Estimated by a model fitted to DFT

Task: estimate the estimated r2SCAN+rVV10 result for Pnma SrNbO3(010) on Pm-3m SrHg(100).
Answer: work of separation 2 J/m²

Q: What does estimated r2SCAN+rVV10 give for the hexagonal zirconium(10-10)/hexagonal osmium(0001) interface?
A: The work of separation is 5.1 J/m².